Estimates, from a fitted model

Columns: ML-estimated bulk modulus [gigapascals]; ML-estimated Debye temperature [K]; ML-estimated room-temperature thermal conductivity [W/(m K)]
La$_{2}$InRh$_{2}$: 80, 210, 11.6
Pd3Rb2S4: 24.3, 170, 1.89
Ca$_{2}$MoO$_{5}$: 71, 410, 2.94
Hf$_{3}$InN: 154, 280, 11.7
Cr6Ge6Sc: 126, 500, 3.51
V3P (Pm-3n): 202, 560, 12.8
FeRuP: 221, 440, 6.0
Ho4Al21Ir10: 156, 360, 19.6